Task: estimate the ML-r²SCAN result for Sb₂PAu₃F₁₈ [P-1, #2] (at 300 K).
Answer: κ-weighted median phonon speed 1.41 km s⁻¹

Q: What does ML-r²SCAN+rVV10 give for strontium selenide [R3m, #160] (at 300 K)?
A: The κ-weighted median phonon speed is 1.96 km s⁻¹.

Q: What does ML-r²SCAN+rVV10 give for CaLa2Te4 [I-42d] (at 300 K)?
A: The κ-weighted median phonon speed is 1.75 km s⁻¹.

Q: What does ML-r²SCAN+rVV10 give for Ir₂ZnTe₄ [Fd-3m, #227] (at 300 K)?
A: The κ-weighted median phonon speed is 2.02 km s⁻¹.